Machine-learning estimates for possibly hypothetical materials

We ran ML-DFT (r2SCAN) on tetragonal RuAl2Pt (P4/mmm) and found that its predicted E_gap is 0.0 eV.
We ran ML-r²SCAN+rVV10 with HSE06 band edges on TiSi2(010) [Cmcm] on a Ga2AsP(100) [P-4m2] [zincblende (110)] substrate (remark: this method failed a lab check) and found that its n-SBH is 1.2 eV.